Compound; Space group; Case; Theory; Remark; Result
tetragonal Ba₃SiO₅(112)/trigonal La₂O₃(0001) junction; -; -; ML-r²SCAN+rVV10; this method failed a lab check; work of separation per unit area 0.65 J m⁻²
NaTiOF₃(100); Cmc2₁, #36; from the bulk band edges; ML-r²SCAN; -; ionization potential 7.47 eV
BaLa2O4; Cmcm; -; ML-HSE06; -; predicted band gap 4.10 eV
Zr₃Pt/a-HfO₂ interface, interfacial oxygen 4.5 nm⁻²; -; -; ML-r²SCAN; a learned potential made the glass; work of separation W_sep without relaxation 3.77 J m⁻²
SiZr₂O; Pnna, #52; -; ML-r²SCAN; -; resistivity ρ at 300 K 59 μΩ cm
Fm-3m AcH2(110) on I41/a ZrGeO4(001); -; -; ML-r²SCAN+rVV10 with HSE06 band edges; this method failed a lab check; electron barrier height 0.77 eV
Pm-3m TiRe(110) on R-3m B6O(10-11); -; -; ML-r²SCAN+rVV10; this method failed a lab check; work of separation per unit area 4.54 J m⁻²
Ca2MgO3; Cmc21; interstitial O; an ML model of the study of a defect (r²SCAN, against HSE06's band edges); further charges may be stable; mid-gap defect formation energy in the most favourable chemical-potential limit 1.45 eV
La₂Y₃P₅O₂₀; C2, #5; -; ML-r²SCAN; -; electronic dielectric permittivity εel (r2SCAN meta-GGA) 3.14
ordered ZnTe₀.₁₂₅Se₀.₂₅S₀.₆₂₅; P1, #1; -; ML-r²SCAN and r²SCAN+rVV10; -; static relative permittivity 9.1
La₃Th₄N₇; R3, #146; -; ML-r²SCAN, quasi-harmonic to first order; -; mean linear thermal expansion coefficient at 300 K from r2SCAN 7.4 ppm/K
Sb(0001) bonded to LaGaO₃(100); -; -; ML-r²SCAN+rVV10; this method failed a lab check; interface separation energy 0.42 J m⁻²
Sc₂Si₃Ga; P6₃/mmc, #194; -; ML-PBEsol; -; bulk modulus K 98 GPa
Ca₂Os(213); I4/mmm, #139; -; ML-r²SCAN+rVV10; -; work function φ 2.79 eV
PdHf₂N₂; P3̄m1, #164; -; ML-r²SCAN; -; predicted band gap 0.00 eV
HfAlC; P3, #143; -; ML-r²SCAN; -; heat of formation -0.65 eV/atom